Calculated results with some random noise added

{"compound": "diamond cubic Si", "space_group": "Fd-3m", "system": "single O interstitial and a single O interstitial side by side", "method": "approximate HSE06", "neutral complex dissociation energy [eV]": 0.25}
{"compound": "rutile GeO2", "system": "single F atom replacing O and a vacancy left by a missing Ge atom on neighbouring sites", "method": "approximate HSE06", "remark": "F_O–v_Ge can rearrange into a lower defect; v_Ge(-4) may not be converged; v_Ge can rearrange into a lower defect", "binding energy (positive if they attract) (Fermi level at the conduction band's bottom) [eV]": 2.99}
{"compound": "wurtzite GaN", "system": "one O atom in place of a host N atom next to one As atom in place of a host N atom", "method": "approximate HSE06", "Fermi-level-dependent binding energy at the valence band's top [eV]": -0.16}
{"compound": "monoclinic ZrO2", "system": "1NN complex of the Ge_Zr substitutional defect with Nb substituting for Zr", "method": "approximate HSE06", "complex binding energy with E_F at mid-gap [eV]": 0.11}
{"compound": "monoclinic HfO2", "space_group": "P21/c", "system": "Mg on Hf's site next to Sr on Hf's site", "method": "approximate HSE06", "remark": "Mg_Hf–Sr_Hf(-4) may not be converged", "energy lowering upon pairing, Mg_Hf(-2) + Sr_Hf(-2) → Mg_Hf–Sr_Hf(-4) [eV]": -0.18}
{"compound": "Cu2O", "space_group": "Pn-3m", "system": "Na_Cu-V_O complex", "method": "approximate HSE06", "binding energy when E_F lies at the conduction band's bottom [eV]": -0.38}
{"compound": "HfZrO4", "space_group": "Pc", "system": "Sc at a site normally held by Hf next to the Al-on-Zr substitution, an ordered alloy", "method": "approximate HSE06", "remark": "the host may rearrange around Al_Zr–Sc_Hf(0); Al_Zr–Sc_Hf can rearrange into a lower defect", "fixed-charge binding energy for Al_Zr(0) + Sc_Hf(0) → Al_Zr–Sc_Hf(0) [eV]": 1.25}
{"compound": "corundum (Al2O3)", "system": "nearest-neighbour configuration of substitutional Ca on the Al site and the Si_Al substitutional defect", "method": "approximate HSE06", "charge-conserving binding energy for Ca_Al(0) + Si_Al(+1) → Ca_Al–Si_Al(+1) [eV]": 0.59}
{"compound": "zinc-blende GaAs", "system": "In on Ga's site next to N on As's site", "method": "approximate HSE06", "equilibrium binding energy at mid-gap [eV]": 0.18}
{"compound": "quartz (SiO2)", "space_group": "P3221", "system": "aluminum in place of one silicon atom paired with a hydrogen atom at an interstitial site", "method": "approximate HSE06", "binding energy (positive if they attract) (between neutral defects) [eV]": 6.21}
{"compound": "zinc-blende GaSb", "system": "vacancy of Sb next to interstitial H", "method": "approximate HSE06", "remark": "v_Sb–H_i can rearrange into a lower defect; v_Sb can rearrange into a lower defect", "binding energy of the +2 complex [eV]": 1.58}
{"compound": "2H-MoS2", "system": "H interstitial next to Nb substituting for Mo", "method": "approximate HSE06", "binding energy (positive if they attract) (Fermi level at mid-gap) [eV]": 0.65}
{"compound": "4H-SiC", "system": "Ga on Si's site next to N on C's site", "method": "approximate HSE06", "neutral binding energy [eV]": 3.71}
{"compound": "beta-Si3N4", "space_group": "P63/m", "system": "Ti on the Si sublattice paired with the H_i defect at nearest-neighbour distance", "method": "approximate HSE06", "remark": "some electrons of Ti_Si–H_i(-3) may be the host's own", "pair binding energy (Ti_Si(-2) + H_i(-1) → Ti_Si–H_i(-3)) [eV]": -0.49}
{"compound": "wurtzite AlN", "system": "Ca on Al's site next to Li on Al's site", "method": "approximate HSE06", "binding energy (positive if they attract) (Ca_Al(-1) + Li_Al(-2) → Ca_Al–Li_Al(-3)) [eV]": -1.17}
{"compound": "crystalline InGaZnO4, with Ga and Zn ordered in rows", "system": "Sn occupying one Ga site and the Ga_Zn substitutional defect side by side", "method": "approximate HSE06", "Fermi-level-dependent binding energy at the valence band's top [eV]": -0.63}